{"formula": "eta-W4Ni2C", "xc": "ML-r2SCAN", "rigidity modulus [GPa]": 154}